Machine-learning estimates, not calculations

P6/mmm MgB2(0001) on R-3m Tl2O(0001); ML-predicted r²SCAN+rVV10 (remark: this method failed a lab check: work of separation); interface separation energy 0.84 J/m²
Ir(111)/SrGa4(101) junction; ML-predicted r²SCAN+rVV10; interface separation energy 3.74 J/m²
LaCuO3(10-14)/Nb2Se(100) junction; ML-predicted r²SCAN+rVV10; interface separation energy 3.21 J/m²
B(10-11)/SiO2(101) (P4_12_12) junction; ML-predicted r²SCAN+rVV10; interface separation energy 3.4 J/m²
CrO2(100)/NaO(10-10) junction; ML-predicted r²SCAN+rVV10 (remark: this method failed a lab check: work of separation); interface separation energy 1.79 J/m²
SiTe2(0001)/Co2MnSi(111) junction; ML-predicted r²SCAN+rVV10; interface separation energy 3.11 J/m²
I4/mcm Hf2Ge(211) on P-3m1 CaZn2As2(0001); ML-predicted r²SCAN+rVV10 (remark: this method failed a lab check: work of separation); interface separation energy 1.82 J/m²
Ba3GeO(010)/MgSc2S4(100) junction; ML-predicted r²SCAN+rVV10; interface separation energy 1.8 J/m²
Ni3B(001)/Li(100) junction; ML-predicted r²SCAN+rVV10; interface separation energy 2.78 J/m²
Cs2TeCl6(111)/BaMg2Sb2(0001) junction; ML-predicted r²SCAN+rVV10; interface separation energy 0.29 J/m²
PdGe(101)/Cs(100) junction; ML-predicted r²SCAN+rVV10; interface separation energy 1.17 J/m²
P42/mnm RuO2(110) on P42/mnm MnF2(100); ML-predicted r²SCAN+rVV10 (remark: this method failed a lab check: work of separation); interface separation energy 0.85 J/m²
WP2(010)/Y2C(10-14) junction; ML-predicted r²SCAN+rVV10; interface separation energy 2.43 J/m²
Fm-3m Cu(110) on I-42d AgInSe2(101); ML-predicted r²SCAN+rVV10 (remark: this method failed a lab check: work of separation); interface separation energy 1.62 J/m²
P4/mbm Nb3B2(110) on Cmcm FeAl6(100); ML-predicted r²SCAN+rVV10; interface separation energy 3.71 J/m²
Sn(100)/W2C(010) junction; ML-predicted r²SCAN+rVV10; interface separation energy 2.83 J/m²
Pt2Ge(10-10)/HfSiS(001) junction; ML-predicted r²SCAN+rVV10; interface separation energy 1.21 J/m²
Fm-3m TaN(100) on Pm-3m Ca3SnO(100); ML-predicted r²SCAN+rVV10 (remark: this method failed a lab check: work of separation); interface separation energy 0.87 J/m²